Estimates, from a fitted model

# ML-estimated heat conductivity [W/(m K)]; ML-estimated heat of formation [eV per atom]; ML-estimated melting point [kelvin]
Ru2Mo2Ho3KO15 is 2.02 -2.5 1573
CuGeSb is 19.5 -0.01 755
GdSbSe3 is 0.75 -1.1 1256
Pb2Cd3S2 is 6.4 -0.37 839
TeO2F2 (R-3m) is 3.15 -1.4 595
CeC is 10.6 -0.47 2133
As0.75P0.25 is 5.8 -0.01 833
InK3S3 is 1.24 -1.3 1084